Learned estimates of DFT results for materials that may not exist:

ML-r2SCAN gives Fr2LiZnInSb3 (space group No. 12) a formation energy of -0.51 eV/atom.
ML-r2SCAN gives YAl7N8 (space group No. 8) an electron effective mass of 0.33 m_e.
ML-r²SCAN+rVV10 gives the interface between lanthanum(111) and titanium dioxide (100) (rutile type) (remark: this method failed a lab check) a work of separation of 2.11 J/m².
ML-r2SCAN predicts that amorphous Ge44Al35Ta21 oxynitride with 21% N (remark: a learned potential made the glass) has an estimated gap with tail states of 2.96 eV.
ML-r²SCAN+rVV10 gives CuBeGaSeS2(010) surface (space group No. 9) an ionization potential of 5.46 eV.
ML-r2SCAN gives amorphous calcium-zirconium-cobalt alloy (44 at.% Ca, 34 at.% Zr and 22 at.% Co) (remark: a learned potential made the glass) a density of 3.51 g/cm³.
ML-r²SCAN+rVV10 predicts that a-Hf25.4Ba17.7O33.6N23.3 (remark: a learned potential made the glass) has a Young's modulus of 76 GPa.
ML-r²SCAN+rVV10 gives Ga(010) on ZnWO4(010) (wolframite structure) (remark: this method failed a lab check) a work of separation of 0.65 J/m².